These calculated values have been blurred a little, so none is exact

approximate r2SCAN predicts that the -1 state of Br on interstitial sites in Y3Al5O12 (garnet) (remark: In r2SCAN a form with the displaced host atom further from the guest, or the host further rearranged, lies up to 0.9 eV below the lowest compact form) has a migration barrier (in all three dimensions) of 1.38 eV.